Estimates for ideal, clean interfaces

Task: estimate the ML-predicted r²SCAN+rVV10 result for LuPd (111) grown on barium orthostannate (001) (remark: this method failed a lab check: work of separation).
Answer: separation work 1.64 J/m^2

Task: estimate the ML-predicted r²SCAN+rVV10 result for bismuth iridate (100) grown on zirconium dodecaboride (100).
Answer: separation work 2.68 J/m^2